Estimates, from a fitted model

For each compound: ML-estimated E_g [eV]; ML-estimated heat of formation [eV/atom]; ML-estimated linear thermal expansion coefficient [10⁻⁶ K⁻¹]; ML-estimated compression modulus [gigapascals]; ML-estimated melting temperature [kelvin]
Bi0.45Sb1.55Se2.73S0.27 is 0.99 -0.26 17 34 865
SmY(SbO4)2 is 4.07 -2.68 7.7 150 1975
Rb9Bi13Se24 is 0.81 -0.69 21 33 1064
Rb1.91Na0.08Te is 2.79 -1.19 33 13 1019
Fe2Si0.98Sn0.02Se4 is 0.72 -0.47 13 44 1176
Tb2ZnO4 is 4.23 -3.27 8 130 2090
In0.8Ga0.2P is 1.62 -0.38 5.3 71 1295
TiSe1.8S0.2 is 0.07 -1.25 17 42 1374
Ba3HfSe7 is 1.69 -1.73 15 38 1420
HfO0.15Se2.85 is 1.09 -1.27 13 45 1440
GaB3 is 1.56 0.03 7.7 150 1328
Ce8Sb2O15 is 2.63 -3.41 12 110 2184
YVS4 is 1.56 -1.42 10 58 1393
Fe3C9Cl2O10 is 3.57 -0.86 15 19 763
Ga2CuF0.2Cl7.8 is 3.18 -1.22 21 12 456
Pr2ScSb3O9 is 3.06 -2.66 11 77 1425
BiFe2IO4 is 1.60 -1.36 11 72 1352
Ba4AgAl5Se12 is 2.85 -1.57 14 34 1341
CuGaP2Se6 is 1.74 -0.33 14 34 863
La2Zn0.15Cd0.85S4 is 2.62 -1.98 11 67 1627
EuZn0.01Cd0.99GeS4 is 2.53 -1.19 11 44 1268
Al4ZnMnS8 is 3.44 -1.29 8 65 1504
hexagonal Sr2.56Ba0.44Te2O9 (P63/mmc, no. 194) is 3.82 -2.29 12 90 1696
Zn0.95Cd0.05Se is 2.59 -0.85 7.9 63 1659